A fitted model's guesses for materials that may not exist (not first-principles results).

At the ML-r²SCAN+rVV10 level, C₇H₁₀AgN₃S₃ (space group C2/c, monoclinic) shows a hole mass of 4.8 m_e.
At the ML-r2SCAN level, MgPuO₂I (space group P2₁/m, monoclinic) shows a hole mass of 31.2 m_e.
At the ML-r²SCAN+rVV10 level, Rb₂Pb₃I₈ (space group C2/m, monoclinic) shows a hole mass of 3.18 m_e.
At the ML-r²SCAN+U level, SrV₃O₇ (space group Pnma, orthorhombic) shows a hole mass of 15.8 m_e.
At the ML-r2SCAN level, RhAsSe (space group Pca2₁, orthorhombic) shows a hole mass of 0.48 m_e.
At the ML-r²SCAN+U level, Be₃CoSb₂S₉ (space group P6₃/mmc, hexagonal) shows a hole mass of 2.06 m_e.
At the ML-r²SCAN+rVV10 level, P16H12I2 (space group Pmn21) shows a hole mass of 2.39 m_e.
At the ML-r2SCAN level, AgTaF₆ (silver hexafluorotantalate) (space group P4₂/mcm, tetragonal) shows a hole mass of 5.3 m_e.
According to ML-r2SCAN, RbBiPt2S6 (space group P-1) has a hole mass of 1.56 m_e.
At the ML-r2SCAN level, CsH₅I₂O₆F₄ (space group Fddd, orthorhombic) shows a hole mass of 5.8 m_e.
According to ML-r²SCAN+rVV10, RbAgCu2Br4 (space group I222) has a hole mass of 1.24 m_e.
According to ML-r²SCAN+rVV10, C₅H₄NaN₂O₄ (space group P2₁/c, monoclinic) has a hole mass of 11.0 m_e.